amorphous Si61Ta23La16 oxynitride with 39% N; an ML model of a learned potential; density 4.79 g/cm³
Ti2Cr7FeP6S2 (-111) surface (space group P-1); ML-RPBE; adsorption energy of O by RPBE -0.67 eV